Estimated by a model fitted to DFT

CuZn(110) coating on MgAl2O4(001) / surrogate r²SCAN+rVV10 (remark: this method failed a lab check: a work of adhesion's change between two substrates) / work of separation 0.59 J m-2
Fm-3m PbTe(110) on I41/amd ScVO4(101) / surrogate r²SCAN+rVV10 / work of separation 0.6 J m-2